These calculated values have been blurred a little, so none is exact

- 3C-SiC (space group F-43m), extra, interstitial hydrogen atom paired with a hydrogen atom at an interstitial site: approximate HSE06 transition level above valence band (+2/0) 1.17 eV
- monoclinic HfO2 (space group P21/c), Lu_Hf-Si_Hf complex: approximate HSE06 binding energy (positive if they attract) (Lu_Hf(-1) + Si_Hf(0) → Lu_Hf–Si_Hf(-1)) 0.1 eV
- beta-Si3N4 (space group P63/m), B at a site normally held by Si next to the O_i defect: approximate HSE06 (remark: B_Si–O_i(0) can rearrange into a lower defect; B_Si–O_i can rearrange into a lower defect) ε(0/-1) referenced to the valence band edge 0.93 eV
- InGaZnO4 (space group P2/m), complex of the Ga monovacancy and a single Al atom replacing Ga at nearest-neighbour separation, an ordered alloy: approximate HSE06 (remark: Al_Ga–v_Ga can rearrange into a lower defect) E(-2/-3) − E_VBM 1.25 eV
- β-Ga2O3, O vacancy beside substitutional N on the O sublattice: approximate HSE06 association energy for N_O(0) + v_O(+2) → N_O–v_O(+2) -0.05 eV
- wurtzite GaN, As atom occupying a N site paired with a Fe_Ga substitution: approximate HSE06 binding energy when E_F lies at the conduction band's bottom 0.34 eV
- zinc-blende InP, complex of phosphorus at an indium site and sulfur on the phosphorus site: approximate HSE06 binding energy for P_In(0) + S_P(+1) → P_In–S_P(+1) 0.62 eV
- wurtzite AlN, B_Al-Zr_Al complex: approximate HSE06 binding energy (positive if they attract) (B_Al(0) + Zr_Al(-1) → B_Al–Zr_Al(-1)) 0.7 eV